According to ML-r2SCAN+rVV10, a film of Ta2GaC(0001) on Nb3Pt(100) (remark: this method failed a lab check) has a work of separation (WoS) of 5.07 J m-2.
At the ML-r2SCAN+rVV10 with HSE06 band edges level, monolayer arsenene on Tl(10-10) (remark: this method failed a lab check) shows a φBn of 0.52 eV.
At the ML-r2SCAN level, a-Ge0.33Se0.28As0.26Te0.13 (remark: a learned potential made the glass) shows a static dielectric constant ε0 of 17.0.
At the ML-r2SCAN+rVV10 level, a film of WSi2(001) on NbBO4(100) (remark: this method failed a lab check) shows a work of separation (WoS) of 1.67 J m-2.